formula & symmetry & theory & lowest principal unscreened plasma frequency [eV] \\
\hline
Ti6AgGa2 & P-62m & ML-r²SCAN & 1.31 \\
La4NiCu3 & #25 & ML-r²SCAN & 2.93 \\
Al2GaPd3Au18 & P-4m2 & ML-r²SCAN & 5.72 \\
Ti3Al3ZnMo3F3 & #123 & ML-r²SCAN & 1.45 \\
Sn3As2Te & #71 & ML-r2SCAN+rVV10 & 6.15 \\
Sc5As4Te & #166 & ML-r²SCAN & 1.90 \\
Mg5As2 & C2/c & ML-r²SCAN & 2.09 \\
Ta3Ga2Al & P4/mmm & ML-r²SCAN & 4.30 \\
La2Mg4RuPd & #38 & ML-r²SCAN & 2.20 \\
Tm5ThRu6 & P-3m1 & ML-r²SCAN & 5.33 \\
Hf4MgTi3N3 & #123 & ML-r²SCAN & 2.46 \\
Pt2Rh3PdAs4 & #115 & ML-r²SCAN & 3.28 \\